These notes report only estimates from a machine-learned model of what the named methods would give, not calculations or measurements. Some random noise has been added.

The estimated HSE06 value of the binding energy (separated minus paired, all defects neutral) for a defect pair in SiGe with a single Au interstitial next to the Nb-on-Ge substitution is about 3.6 eV.
Using estimated r2SCAN+rVV10, we find that the relaxed work of separation for a film of Cr(110) on ThO2(110) (fluorite structure) with O at 13.6 atoms per nm² at the interface (remark: this method failed a lab check: a work of adhesion's change between two substrates) is about 0.8 J/m2.
With exchange and correlation described by estimated HSE06, the stepwise interstitial binding energy for the defect in silicon made by adding an interstitial Cr atom to the Be2V complex (remark: all defects neutral) is about 1.79 eV.
For reference, the estimated HSE06 pair binding energy for Ti occupying one Ge site immediately neighbouring H on the Ge sublattice in Ge (Fd-3m) (remark: all defects neutral) is 1.6 eV.
The estimated r2SCAN data give the interfacial segregation energy (energy at the preferred interface site, taking the semiconductor interior as zero) for Ga occupying one Si site at the interface of Si(001) with an overlayer of amorphous Zr0.6Tm0.4O1.54N0.17 (remark: an idealized interface; a learned potential made the glass) as -1.27 eV.
The defect-defect binding energy obtained with estimated HSE06 for interstitial Fe paired with the Re-on-Al substitution at nearest-neighbour distance in α-Al2O3 (remark: all defects neutral) is 1.5 eV.
Using estimated HSE06, we find that the defect-pair binding energy (all species neutral, positive for attraction) for the nearest-neighbour configuration of Ba occupying one Si site and the Ga_Si substitutional defect in silicon is about 0.8 eV.
The estimated r2SCAN number for the segregation energy (best interface site versus semiconductor bulk, negative values favour pile-up) of interstitial Au at the interface between Hf5Ge3 (Mn5Si3 type) and Si(001) (remark: an idealized interface) is about -2.9 eV.
The predicted complex binding energy (sum of the two neutral formation energies minus that of the neutral pair) for interstitial Al next to an interstitial W atom in SiGe, ordered as zinc blende (the real alloy is random), using estimated HSE06, is 0.64 eV.
Estimated r2SCAN interfacial work of separation for Sb(0001) bonded to rutile-type TiO2(110) with 0.83 ML of N in between (remark: not checked against measurements): 0.1 J/m2.
If estimated HSE06 is used for a defect pair in ZnTe (F-43m) with Sb substituting for Te next to the As-on-Zn substitution, the resulting association energy (energy released on pairing, with all species neutral) is about 1.99 eV.
For a system consisting of θ-Al2O3 containing an extra Na atom between lattice sites and H occupying one O site as nearest neighbours, the estimated HSE06 binding energy (drop in energy from two distant neutral defects to one neutral pair) is 2.8 eV.
We consider a single Ge atom replacing Si at the plane of contact between Nb3Ge (A15) and Si(001) (remark: an idealized interface), for which the estimated r2SCAN interface segregation energy is 0.10 eV.
What does estimated HSE06 give for the interstitial binding energy (relative to the existing neutral cluster and a distant neutral interstitial, positive if bound) of an interstitial O atom attached to a vacancy whose nearest neighbours include four Zn in Ge (Fd-3m)? 3.00 eV.
